Machine-learning estimates, not calculations

- zinc-blende indium monophosphide [No. 216], fluorine-nitrogen pair (F_P–N_P): ML-predicted HSE06 binding energy (positive if they attract) (F_P(0) + N_P(0) → F_P–N_P(0)) 0.4 eV
- wurtzite gallium mononitride [No. 186], cadmium-zinc pair (Cd_Ga–Zn_Ga): ML-estimated HSE06 binding energy (positive if they attract) (between neutral defects) 0.36 eV
- 4H-carborundum, germanium-magnesium pair (Ge_Si–Mg_C): ML-HSE06 binding energy (positive if they attract) (Fermi level at the valence band's top) 0.27 eV
- h-boron nitride, sodium-silicon pair (Na_B–Si_B): ML-predicted HSE06 binding energy (positive if they attract) (between neutral defects) 3.29 eV
- rutile GeO2 [P42/mnm], As on O's site next to Cl on O's site: surrogate HSE06 binding energy (positive if they attract) (As_O(0) + Cl_O(+1) → As_O–Cl_O(+1)) 0.3 eV
- orthorhombic Si₂N₂O (disilicon dinitride oxide) [No. 36], hafnium-zirconium pair (Hf_Si–Zr_Si): ML-predicted HSE06 binding energy (positive if they attract) (Fermi level at mid-gap) 0.15 eV
- CuAu-I ordered GaInAs₂ [No. 115], chlorine-vacancy pair (Cl_As–V_Ga), ordered alloy: ML-HSE06 binding energy (positive if they attract) (between neutral defects) 3.02 eV
- beta-gallium sesquioxide [No. 12], calcium-potassium pair (Ca_Ga–Kᵢ): ML-HSE06 binding energy (positive if they attract) (Fermi level at mid-gap) 0.6 eV
- diamond cubic elemental silicon [No. 227], bismuth-manganese pair (Bi_Si–Mnᵢ): ML-HSE06 binding energy (positive if they attract) (between neutral defects) 0.44 eV
- zinc-blende gallium monophosphide, fluorine-oxygen pair (F_P–O_P): ML-HSE06 binding energy (positive if they attract) (F_P(+2) + O_P(+1) → F_P–O_P(+3)) -0.19 eV
- monoclinic InGaZnO₄ (indium gallium zinc oxide) [No. 10], calcium-fluorine pair (Ca_Ga–Fᵢ), ordered alloy: estimated HSE06 binding energy (positive if they attract) (Ca_Ga(0) + F_i(+1) → Ca_Ga–F_i(+1)) 1 eV
- rutile (titanium(IV) oxide), carbon-tellurium pair (C_Ti–Te_O): ML-estimated HSE06 binding energy (positive if they attract) (C_Ti(0) + Te_O(0) → C_Ti–Te_O(0)) 1.47 eV